Estimated by a model fitted to DFT

the tetragonal Ni2B(110)/orthorhombic Rb2PtS2(011) interface was studied in surrogate r²SCAN+rVV10 (remark: this method failed a lab check: work of separation), where its interface separation energy equals 1.28 J m-2.
Within surrogate r²SCAN+rVV10, the tetragonal Ta2Ni(101)/L12 ThRh3(100) interface is found to have an interface separation energy of 5.56 J m-2.
Within surrogate r²SCAN+rVV10, the tetragonal Ni2B(101)/rhombohedral PdCoO2(0001) interface is found to have an interface separation energy of 4.83 J m-2.
the BiOCl(001) (matlockite structure)–La(001) interface was studied in surrogate r²SCAN+rVV10 (remark: this method failed a lab check: a work of adhesion's change between two substrates), where its work of interfacial separation per unit area equals 1 J m-2.
C2/m Sr2Ru3O10(100) on P21/c MoO2(010) was studied in surrogate r²SCAN+rVV10, where its interface separation energy equals 0.57 J m-2.
the cubic ScSb(100)/double perovskite Ca3WO6(001) interface was studied in surrogate r²SCAN+rVV10 (remark: this method failed a lab check: work of separation), where its interface separation energy equals 1.08 J m-2.
Within surrogate r²SCAN+rVV10, P4/mmm NbRu(111) on Fm-3m K2Te(110) (remark: this method failed a lab check: work of separation) is found to have an interface separation energy of 1.15 J m-2.
the TiAl-terminated Ti3AlN(001) (antiperovskite structure)–Ba(110) interface was studied in surrogate r²SCAN+rVV10 (remark: this method has passed no lab check, and failed one on pairs that react), where its work of interfacial separation per unit area equals 1.43 J m-2.